# Estimates from a network trained on simulations (not simulated directly)

Calculations on Zn6IrPb2(10-10) (P-62m, no. 189) with ML-r²SCAN+rVV10 yield a specific surface energy of 0.66 J m⁻².

Calculations on Ga at the C position (Ga_C) in Ca2BeCS4 (I-4, no. 82) with ML-HSE06 (remark: further charges may be stable) yield an acceptor level (0/1-) above E_v of 1.38 eV.

Calculations on ZnScInS3 (Cmcm, no. 63) with ML-r2SCAN yield a total (electronic + ionic) dielectric constant of 42.4.

With ML-r²SCAN+rVV10 with HSE06 band edges, we obtain for MgGeO3(110) (C2/c) grown on NaHoS2(10-14) (R-3m) (remark: 4f levels left out) a valence band offset of MgGeO3 with respect to NaHoS2 of -2.19 eV.